Estimates, from a fitted model

# ML-estimated high-frequency permittivity; ML-estimated relative permittivity
Ba10SiBi7 11.3, 21.6
Nb2 O9 Pb3 Zn1 5.9, 101
Bi0.77Y0.23VO4 5.2, 32.2
Bi0.8La0.2VO4 (space group No. 141) 5.2, 32.3
Cs9Bi13Se24 10.5, 43.3
KZn0.79Ni0.21F3 2.08, 7.3
Mg0.05Nb1.95Pb1.83O6.39 5.8, 83
BaMg2As2 7.8, 13.8
MnBi0.5Sb1.5Te4 28.6, 83
GaFeBi3Se7 13.0, 36.7
Co1 In1 Te2 14.8, 20.1
Pb1.83Mg0.69Nb1.31O6.39 5.5, 82
As6 Cd1 Cr2 S19 6.7, 10.3
Ce2NdFePO4 7.1, 25.6
As2 S6 Sn1 7.0, 15.7
Au3 Ga1 O6 6.6, 9.8
I2 O7 3.90, 7.6
As3Co0.95Zn0.05 (space group No. 204) 24.5, 27.0
Al2 Fe1 Se4 6.0, 9.2
Ru1 Si2 19.6, 32.1
As3 Ge1 Li5 8.3, 13.5
Br5 Cs1 Gd1 I3 Sn2 4.77, 14.9
Sr2Mg2Fe12S22 9.8, 16.3
Al1 O4 Sm1 Sr1 (space group No. 139) 3.83, 16.9